Properties predicted by machine learning for possibly hypothetical materials (not first-principles results)

According to ML-GGA-PBEsol, Zr$_{6}$Si (C2/m, No. 12) has a phonon-limited resistivity at 300 K of 118 μΩ cm. According to ML-r2SCAN meta-GGA, Zr5TaSb2 (I4/mcm) has a phonon-limited resistivity at 300 K of 91 μΩ cm. According to ML-r2SCAN meta-GGA, Ho$_{2}$ZrTaN$_{4}$ (R32, No. 155) has a phonon-limited resistivity at 300 K of 28 μΩ cm. At the ML-r2SCAN meta-GGA level, Ti$_{6}$B$_{2}$Mo$_{36}$N$_{19}$ (Pmmm, No. 47) shows a phonon-limited resistivity at 300 K of 38 μΩ cm.